Within an ML model of the study of a defect (r2SCAN, against HSE06's band edges), interstitial Mg in sinoite (N2OSi2) (remark: further charges may be stable) is found to have a defect formation energy E_f (E_F at midgap, most favorable chemical potentials) of 2.54 eV.